Estimates, from a fitted model

# ML-estimated fundamental gap [electronvolts]; ML-estimated fusion temperature [K]; ML-estimated formation enthalpy [eV/atom]
Mn12Cu4Ge3O28 = 1.63, 1530, -1.79
Ge2Pd3S8 = 2.06, 984, -0.41
InGa0.95Al0.05Cu2Te4 = 1.17, 1062, -0.35
mercury cadmium telluride Hg0.82Cd0.18Te = 0.13, 933, -0.21
Al0.9Ga0.1As0.29Sb0.71 = 1.50, 1275, -0.35
CaMg2(SO4)3 = 8.18, 1165, -2.32
lanthanum europium sulfide La0.95Eu0.05S2 = 2.11, 1785, -2.11
zirconium mercury oxide ZrHgO3 (space group R-3c) = 3.31, 1633, -2.42
Te1.7RuSe0.3 = 0.38, 1599, -0.42
zinc cadmium telluride Zn0.09Cd0.91Te = 1.57, 1278, -0.51
MgAsS3 = 2.70, 917, -0.75
Mo2SeBr2 = 1.56, 973, -0.67
Ge3N2Sr9 = 0.57, 1381, -0.66
CuSi3 = 0.83, 1051, -0.01
Ni0.87Fe0.13O = 3.74, 1949, -1.31
cesium rubidium fluoride Cs0.1Rb0.9F (space group Fm-3m) = 9.92, 1008, -2.87
CsTb2DyP4O15 = 6.97, 1675, -3.20
TlTe0.7Se0.3 (space group I4/mcm) = 0.39, 813, -0.27
potassium silver telluride KAg5Te3 = 0.60, 1050, -0.33
YbInTi2O7 = 3.29, 2038, -3.15
CsBa2B3O7 = 5.44, 1293, -2.90
CaSbO2Cl = 3.78, 1169, -2.30
Bi7.6Al0.4Te7S5 = 0.34, 893, -0.28
AuPSe3 = 1.58, 685, -0.12
Ba(Ge3N4)2 = 2.91, 1755, -0.37
Mg2MnIO6 = 2.71, 1377, -2.01
K3Ga2P3S12 = 3.08, 894, -0.89
FeH11Br2O6 = 2.86, 510, -1.03
ReS0.3O1.7 = 0.91, 1785, -1.39
CaMgAl2CdS6 = 3.60, 1333, -1.49
Ho4Te3S4 = 1.47, 1738, -1.91
SbSe0.6O0.4N = 1.71, 827, -0.11